Machine-learning estimates.

At the ML-r2SCAN0 level, Ca2Hf3O8 (C2/m, no. 12) shows a total (electronic + ionic) dielectric constant of 13.4.
According to ML-r2SCANh, SmCu(CN2)2 (R-3m, no. 166) has a total (electronic + ionic) dielectric constant of 9.3.
At the ML-r2SCAN level, LiAsF6 (R-3, no. 148) shows a total (electronic + ionic) dielectric constant of 4.93.
At the ML-r2SCAN level, NaH (P63/mmc) shows a total (electronic + ionic) dielectric constant of 6.9.
According to ML-r2SCAN, KNaSO4 (P31c) has a total (electronic + ionic) dielectric constant of 5.71.
According to ML-r2SCAN, Ca3ScIrO6 (R-3c, no. 167) has a total (electronic + ionic) dielectric constant of 15.3.
According to ML-r2SCAN+U, with HSE06's ε∞, NaBiFeTaO6 (R3) has a total (electronic + ionic) dielectric constant of 40.6.
At the ML-PBE0 level, MgRuO3 (R3c, no. 161) shows a total (electronic + ionic) dielectric constant of 17.7.